Estimates, from a fitted model

# ML-estimated band gap [eV]; ML-estimated incompressibility [gigapascals]; ML-estimated volume per atom [Å³ per atom]; ML-estimated Young's modulus [GPa]; ML-estimated enthalpy of formation from the elements [eV/atom]
CdSe0.97Te0.03: 1.69 52 28.2 42.5 -0.72
SrCuSbSe3: 1.43 38.2 25.5 51 -0.9
Rb0.8Cs0.2YSe2O6: 4.86 29.9 17.60 43.2 -2.0
BaSr0.25Ca0.75Mo2O8: 4.26 64 14.95 79 -2.7
RbAsS2: 2.41 14.4 29.3 18.9 -0.74
Ca0.3Yb0.7Mg2Bi2: 0.19 38.4 29.4 58 -0.62
KNi(BO2)3: 3.75 57 11.42 86 -2.4
Ta0.5Hf0.39N0.61O1.5: 2.33 203 11.67 241 -2.7
As0.95Fe0.05Se: 1.53 18.8 26.2 27.0 -0.13
KSmC2O6: 5.76 59 13.11 69 -2.4
CuGa0.95Al0.05Se2: 1.72 68 21.8 78 -0.59
LiCl0.9Br0.1 [No. 225]: 8.54 33.3 17.66 49.0 -2.1
EuTl2SiS4: 1.98 30.4 25.9 35.1 -1.1
In2AgCuS4: 1.54 59 22.6 56 -0.57
K2PdS10: 1.81 17.1 24.6 23.2 -0.51
KCd0.1Ni0.9Cl3: 3.22 24.3 24.0 29.4 -1.6
Mn3TeS6O17: 3.65 32.2 14.68 44.2 -1.5
Sn0.13Pb0.87S: 0.60 48.8 25.9 68 -0.50
Al2P4Se13: 1.99 15.7 27.2 21.7 -0.39
CsCdCl0.6Br2.4: 4.16 22.2 33.2 28.5 -1.6
NaGe3BiS8: 2.16 27.4 23.8 38.7 -0.53
Ge0.11Pb0.89S: 0.93 40.9 26.1 54 -0.48
Rb0.05Cs1.95CdCl4: 4.91 16.5 33.6 18.5 -2.0
LiIn0.95Al0.05S2: 3.51 41.0 22.3 45.9 -1.1
ErPt2N6O: 1.77 103 13.30 110 -0.13
CsY9(Cd2Se9)2: 1.97 55 28.5 53 -1.8
BaC7N10: 4.56 24.9 14.17 30.1 0.12
LiMn2BiTe6: 0.06 35.6 27.7 40.8 -0.43
ordered TlSe0.5S1.5: 1.69 22.1 26.4 29.0 -0.21
In0.94AgSn0.06O2: 2.98 129 14.45 91 -1.3
Rb2ReBr6: 2.01 14.8 32.5 18.1 -1.2
Sr2YSbO6: 4.14 144 14.04 187 -3.0